Predictions of a model fitted to DFT for possibly hypothetical materials (not first-principles results).

Within ML-r2SCAN meta-GGA, Li2Bi2TiS6 in Pca21 is found to have a vibrational free energy F_vib at T = 100 K of 31 meV per atom.